* Pd5B2/Si(110) contact, with interfacial Pt: ML-r2SCAN with HSE06 band edges (remark: this method failed a lab check) Schottky barrier Φp 0.5 eV
* Au1 Co5 La12 (space group No. 12): ML-r2SCAN ε2^inter(0.5 eV) 70
* As3 Fe4 Sr1 (space group No. 123): ML-r2SCAN minimum Drude plasma frequency over polarization directions 1.3 eV
* Ca1 La1 Ni1 (space group No. 129): ML-r2SCAN reflectance at 450 nm 49 %
* Ta3 Te2 (space group No. 164): ML-r2SCAN bulk modulus 46 GPa
* Cd2ScTaN4 (space group I-4): ML-r2SCAN longitudinal piezoelectric e constant maximised over direction 0.5 C/m2
* NdSc3Bi8C7 (space group Pm): ML-r2SCAN+rVV10 figure of merit ρ0λ 29 ×10⁻¹⁶ Ω m²
* Ag2 Al1 Cs1 Hf1 Se5 (space group No. 8): ML-r2SCAN+rVV10 shifted to the HSE06 gap 589 nm birefringence 0.3